Estimates, from a fitted model

Table. ML-estimated direct gap [electron-volts].
GeS0.8Se0.2, 1.49
trigonal Sc6ZnTe10 (P3221), 0.71
AlS, 3.59
InKSiS4, 3.91
In2Sc4O9, 5.45
Sb2H18C3I9N3, 2.23